Estimated by a model fitted to DFT

1. P-6m2 ZrTe(10-11)/P-3m1 Nd$_2$O$_2$Se(0001) stack: ML-predicted r2SCAN+rVV10 (remark: this method failed a lab check: work of separation) ideal work of separation 1.5 J/m²
2. P-6m2 ZrTe(11-20)/R-3m Bi$_2$Te$_2$Se(0001) stack: ML-predicted r2SCAN+rVV10 (remark: this method failed a lab check: work of separation) ideal work of separation 0.8 J/m²
3. F-43m AlP(111)B/P-3m1 CaZn$_2$P$_2$(0001) stack: ML-predicted r2SCAN+rVV10 ideal work of separation 0.83 J/m²
4. P-6m2 MoP(10-11)/P6/mmm YCu$_5$(10-10) stack: ML-predicted r2SCAN+rVV10 ideal work of separation 3.31 J/m²
5. P4/mmm CoPt(001)/Fm-3m LiBr(100) stack: ML-predicted r2SCAN+rVV10 (remark: this method failed a lab check: work of separation) ideal work of separation 0.83 J/m²
6. I-42d CuAlTe$_2$(110)/Fm-3m PbSe(110) stack: ML-predicted r2SCAN+rVV10 ideal work of separation 0.86 J/m²
7. Pmn2$_1$ Ag$_3$AsS$_4$(010)/Fmmm Rb$_2$P$_3$(111) stack: ML-predicted r2SCAN+rVV10 ideal work of separation 0.59 J/m²
8. Im-3m K(100)/Fd-3m C(100) stack: ML-predicted r2SCAN+rVV10 (remark: this method failed a lab check: work of separation) ideal work of separation 2.49 J/m²
9. Pnma PtSi(100)/P6$_3$/mmc Lu(0001) stack: ML-predicted r2SCAN+rVV10 ideal work of separation 4.26 J/m²
10. I4/mcm TlInSe$_2$(100)/P-3m1 La$_2$O$_3$(01-11) stack: ML-predicted r2SCAN+rVV10 ideal work of separation 0.4 J/m²
11. R-3c Ni$_3$C(01-12)/Fm-3m Co$_2$FeAl(110) stack: ML-predicted r2SCAN+rVV10 ideal work of separation 3.94 J/m²
12. R-3m Sb(01-15)/Cmcm FeAl$_6$(001) stack: ML-predicted r2SCAN+rVV10 ideal work of separation 1.31 J/m²
13. P63/mmc Ti2GaC(0001) on Im-3m Ta(110): ML-predicted r2SCAN+rVV10 ideal work of separation 4.85 J/m²
14. I-42d AgGaS$_2$(110)/P2$_1$/c NdPO$_4$(010) stack: ML-predicted r2SCAN+rVV10 ideal work of separation 0.69 J/m²
15. Ca(001) bonded to BeO(10−10) (wurtzite structure): ML-predicted r2SCAN+rVV10 (remark: this method failed a lab check: a work of adhesion's change between two substrates) ideal work of separation 0.53 J/m²
16. Ga(010) on N-ended TaN(10−12) (tungsten carbide structure): ML-predicted r2SCAN+rVV10 (remark: this method has passed no lab check, and failed one on pairs that react) ideal work of separation 1.77 J/m²
17. Pm-3m YbHg(100) on P212121 BaGeO3(001): ML-predicted r2SCAN+rVV10 (remark: this method failed a lab check: work of separation) ideal work of separation 0.98 J/m²
18. P3$_2$21 SiO$_2$(10-10)/Pnnm OsAs$_2$(010) stack: ML-predicted r2SCAN+rVV10 ideal work of separation 1.88 J/m²
19. P6$_3$/mmc SrIn$_2$P$_2$(10-10)/F-43m VFeSb(110) stack: ML-predicted r2SCAN+rVV10 ideal work of separation 1.54 J/m²
20. Fm-3m HoAs(100)/Cmcm Y$_3$Ge$_4$(001) stack: ML-predicted r2SCAN+rVV10 ideal work of separation 1.24 J/m²
21. Pm-3m PrMg(100)/Fm-3m KF(100) stack: ML-predicted r2SCAN+rVV10 (remark: this method failed a lab check: work of separation) ideal work of separation 0.7 J/m²
22. Fm-3m Pd(111)/Fm-3m Au(110) stack: ML-predicted r2SCAN+rVV10 ideal work of separation 2.87 J/m²
23. I4/mmm WSi$_2$(001)/P-6m2 TaN(10-10) stack: ML-predicted r2SCAN+rVV10 ideal work of separation 2.09 J/m²
24. P6$_3$/mcm Zr$_5$Al$_3$C(10-10)/Pm-3m NiAl(110) stack: ML-predicted r2SCAN+rVV10 ideal work of separation 3.25 J/m²
25. Pnma SrNbO$_3$(010)/Pm-3m MgAu(111) stack: ML-predicted r2SCAN+rVV10 ideal work of separation 1.7 J/m²
26. P6$_4$22 TaSi$_2$(10-10)/Pmc2$_1$ ScAlN$_2$(110) [wurtzite (10-10)] stack: ML-predicted r2SCAN+rVV10 (remark: this method failed a lab check: work of separation) ideal work of separation 2.92 J/m²
27. P21/c Pd7Se2(001) on Fm-3m LiF(100): ML-predicted r2SCAN+rVV10 (remark: this method failed a lab check: work of separation) ideal work of separation 0.38 J/m²
28. P63/mmc Mg(0001) on P21/m TiS3(001): ML-predicted r2SCAN+rVV10 (remark: this method failed a lab check: work of separation) ideal work of separation 1.01 J/m²
29. Pd(111) on B-ended AlB2(0001) (aluminium diboride structure): ML-predicted r2SCAN+rVV10 (remark: this method has passed no lab check, and failed one on pairs that react) ideal work of separation 3.45 J/m²
30. Fe(110) on WB(112) (α-MoB structure): ML-predicted r2SCAN+rVV10 (remark: this method has passed no lab check, and failed one on pairs that react) ideal work of separation 4.59 J/m²
31. P4/mbm V$_3$B$_2$(100)/P6$_3$mc InN(11-20) stack: ML-predicted r2SCAN+rVV10 (remark: this method failed a lab check: work of separation) ideal work of separation 4.16 J/m²
32. R-3c Zr$_3$O(0001)/P4/mmm TiAlN$_2$(001) [rock salt (100)] stack: ML-predicted r2SCAN+rVV10 ideal work of separation 3.37 J/m²